At the ML-DFT (r2SCAN) level, amorphous Ta2O5/SrO-doped HfO2 (12.4 mol% Ta2O5 and 10.1 mol% SrO) (remark: a learned potential made the glass) shows an ε(0) of 18.4.
According to ML-DFT (r2SCAN), amorphous BaO-doped HfO2 (6 mol% BaO) (remark: a learned potential made the glass) has an ε(0) of 18.4.
At the ML-DFT (r2SCAN) level, amorphous Ta74Si15Pb11 oxide (remark: a learned potential made the glass) shows an ε(0) of 16.0.
At the ML-DFT (r2SCAN) level, amorphous Si13As11S76 (remark: a learned potential made the glass) shows an ε(0) of 5.42.
At the ML-DFT (r2SCAN) level, amorphous Sn38Se28S18Te16 (remark: a learned potential made the glass) shows an ε(0) of 29.5.
At the ML-DFT (r2SCAN) level, a-Zr0.8Mg0.12Sr0.08O1.18N0.41 (remark: a learned potential made the glass) shows an ε(0) of 24.0.
According to ML-DFT (r2SCAN), amorphous Hf65Y18Al17 oxynitride with 50% N (remark: a learned potential made the glass) has an ε(0) of 21.5.
According to ML-DFT (r2SCAN), a-Si0.66Ca0.34O1.51N0.1 (remark: a learned potential made the glass) has an ε(0) of 7.41.
According to ML-DFT (r2SCAN), amorphous SiO2/Al2O3-doped SnO2 (14.7 mol% SiO2 and 4.7 mol% Al2O3) (remark: a learned potential made the glass) has an ε(0) of 12.8.
According to ML-DFT (r2SCAN), a-Ga2O3-ZrO2-Al2O3 (40.6 mol% Ga2O3 and 15.6 mol% Al2O3, balance ZrO2) (remark: a learned potential made the glass) has an ε(0) of 13.8.
At the ML-DFT (r2SCAN) level, a-Zr0.39Sr0.34Hf0.27O1.17N0.33 (remark: a learned potential made the glass) shows an ε(0) of 18.6.
At the ML-DFT (r2SCAN) level, amorphous Al2O3-doped CaO (11.7 mol% Al2O3) (remark: a learned potential made the glass) shows an ε(0) of 12.6.
According to ML-DFT (r2SCAN), a-ZrO2-La2O3-TiO2 (26.4 mol% TiO2 and 14.9 mol% La2O3, balance ZrO2) (remark: a learned potential made the glass) has an ε(0) of 24.6.
According to ML-DFT (r2SCAN), a-ZnO-TiO2-SiO2-Ga2O3 (35.7 mol% TiO2, 13.3 mol% SiO2 and 2 mol% Ga2O3, balance ZnO) (remark: a learned potential made the glass) has an ε(0) of 16.2.
At the ML-DFT (r2SCAN) level, amorphous ZrO2/La2O3-doped WO3 (11.4 mol% ZrO2 and 3.6 mol% La2O3) (remark: a learned potential made the glass) shows an ε(0) of 11.6.
At the ML-DFT (r2SCAN) level, amorphous Ge64Al36 oxide (remark: a learned potential made the glass) shows an ε(0) of 7.25.
According to ML-DFT (r2SCAN), amorphous C32H46Si22 at 1.772 g/cm³ (remark: a learned potential made the glass) has an ε(0) of 5.11.
According to ML-DFT (r2SCAN), amorphous Nb2O5/TiO2-doped Al2O3 (11.4 mol% Nb2O5 and 9.5 mol% TiO2) (remark: a learned potential made the glass) has an ε(0) of 11.0.
According to ML-DFT (r2SCAN), a-Zn0.48Ga0.41In0.11O1.26 (remark: a learned potential made the glass) has an ε(0) of 12.6.
According to ML-DFT (r2SCAN), a-HfO2-TiO2-WO3 (23 mol% TiO2 and 10 mol% WO3, balance HfO2) (remark: a learned potential made the glass) has an ε(0) of 19.7.
According to ML-DFT (r2SCAN), a-Se37Ge32In17Sb14 (remark: a learned potential made the glass) has an ε(0) of 28.9.
According to ML-DFT (r2SCAN), a-S72Zn28 (remark: a learned potential made the glass) has an ε(0) of 8.4.
According to ML-DFT (r2SCAN), a-Nb2O5-La2O3-SnO2 (33.3 mol% SnO2 and 18.3 mol% La2O3, balance Nb2O5) (remark: a learned potential made the glass) has an ε(0) of 20.8.
At the ML-DFT (r2SCAN) level, a-Al0.69Hf0.21Si0.1O1.42N0.16 (remark: a learned potential made the glass) shows an ε(0) of 10.6.